crystal & space group & system & theory & result \\
\hline
NbSnBaN$_{3}$ & P2$_{1}$2$_{1}$2$_{1}$ & niobium diffusion via vacancies, ion charge: 3, path: the easiest & ML-r2SCAN on a learned potential's paths & migration barrier 2.3 eV \\
TiScAs & P4/nmm & - & ML-r2SCAN+rVV10 & bulk modulus 118 GPa \\